Estimates for ideal, clean interfaces

Q: What does ML-estimated r2SCAN+rVV10 give for Fm-3m LiBr(100) on Pnma La2TiO5(100)?
A: The separation work is 0.98 J m⁻².